Compound & Symmetry & System & Functional & Remark & Donor level (0/+) above E_v [eV] \\
\hline
cubic Cu3TaTe4 & P-43m, No. 215 & Cu_{Ta} defect & ML-r²SCAN+rVV10 with HSE06 band edges & further charges may be stable & 0.25 \\
orthorhombic HfO2 & Pca2_1, No. 29 & Nb_{Hf} defect & ML-r²SCAN with HSE06 band edges & further charges may be stable & 3.70 \\
monoclinic Ca3Si8P14 & P2_1/c, No. 14 & O_{P} defect & ML-r²SCAN with HSE06 band edges & further charges may be stable & 1.01 \\
tetragonal ordered FeTiTe0.5Se0.5 & P-4m2, No. 115 & Te_{Ti} defect & ML-HSE06 & further charges may be stable & 1.28 \\